Estimated by a model fitted to DFT

Calculations on B2 ThTe (110) deposited on hexagonal Hf (10-11) with surrogate r2SCAN+rVV10 yield a work of separation per unit area of 2.38 J/m^2.

Calculations on hexagonal Sc<sub>5</sub>Ge<sub>3</sub> (10-10) deposited on rhombohedral RbLuSe<sub>2</sub> (10-14) with surrogate r2SCAN+rVV10 (remark: this method failed a lab check: work of separation) yield a work of separation per unit area of 1.03 J/m^2.

Calculations on Pnma PdGe(011) on P-421c Pd4Se(110) with surrogate r2SCAN+rVV10 yield a work of separation per unit area of 3.2 J/m^2.

With surrogate r2SCAN+rVV10, we obtain for rhombohedral AgScO<sub>2</sub> (01-12) deposited on cubic SnTe (110) a work of separation per unit area of 0.54 J/m^2.

With surrogate r2SCAN+rVV10, we obtain for P63/mmc Mg(10-11) on Pm-3n Mo3Ga(100) a work of separation per unit area of 2.59 J/m^2.

Calculations on P42/mnm IrO2(110) on P63/mmc PtSn(10-10) with surrogate r2SCAN+rVV10 yield a work of separation per unit area of 1.69 J/m^2.

With surrogate r2SCAN+rVV10, we obtain for P63/mmc Re(10-10) on Fd-3m Ge(111) (remark: this method failed a lab check: work of separation) a work of separation per unit area of 3.12 J/m^2.

With surrogate r2SCAN+rVV10, we obtain for cubic YZn (110) deposited on cubic BP (110) (remark: this method failed a lab check: work of separation) a work of separation per unit area of 2.5 J/m^2.

Calculations on cubic LaPd<sub>3</sub> (100) deposited on orthorhombic As<sub>2</sub>O<sub>5</sub> (100) with surrogate r2SCAN+rVV10 (remark: this method failed a lab check: work of separation) yield a work of separation per unit area of 3.52 J/m^2.

Calculations on B2 YbIn (100) deposited on cubic NaCl (100) with surrogate r2SCAN+rVV10 (remark: this method failed a lab check: work of separation) yield a work of separation per unit area of 0.6 J/m^2.

With surrogate r2SCAN+rVV10, we obtain for Pnnm FeAs2(010) on I4/mmm RbAgO(110) a work of separation per unit area of 0.37 J/m^2.

Calculations on cubic LuMg (110) deposited on A15 W (110) with surrogate r2SCAN+rVV10 yield a work of separation per unit area of 3.83 J/m^2.

With surrogate r2SCAN+rVV10, we obtain for cubic YH<sub>2</sub> (110) deposited on tetragonal Y<sub>2</sub>BiO<sub>2</sub> (103) a work of separation per unit area of 1.38 J/m^2.

Calculations on fcc Cu (110) deposited on cubic BaZrO<sub>3</sub> (110) with surrogate r2SCAN+rVV10 (remark: this method failed a lab check: work of separation) yield a work of separation per unit area of 1.33 J/m^2.

Calculations on tetragonal Cr<sub>5</sub>B<sub>3</sub> (001) deposited on rhombohedral NaInS<sub>2</sub> (10-14) with surrogate r2SCAN+rVV10 (remark: this method failed a lab check: work of separation) yield a work of separation per unit area of 2.91 J/m^2.

With surrogate r2SCAN+rVV10, we obtain for Cu (111) deposited on ruthenium diboride-structured OsB<sub>2</sub> (110) (remark: this method has passed no lab check, and failed one on pairs that react) an interface separation energy of 3.38 J/m^2.